Estimates, from a fitted model

For each compound: ML-estimated φ [eV]; ML-estimated total thermal conductivity [W/(m K)]
Rb9CeMn2Se8 is 3.04 0.9
Hf3Sb4 (I-43d) is 4.20 3.9
RbDySe2 is 4.19 2.1
Ag2Re3Se6 is 4.90 0.8
Mo0.22W0.78Se2 is 5.06 24
Nb3Ga0.73Si0.27 is 4.17 9
Li3BiS3 is 4.53 0.9
Ho2HfO5 is 4.27 4.4
Ti3Si2 (No. 127) is 4.05 21
W0.15Lu0.85B5.87 is 4.53 28
SbCuPd2 is 4.85 27
NbC0.392N0.588 is 3.91 52
B6S is 5.50 66
Cs2Na2P2Se7 is 4.33 0.66
Cd0.92Sb0.08 is 4.17 33
CsOs2As2 is 1.42 6.9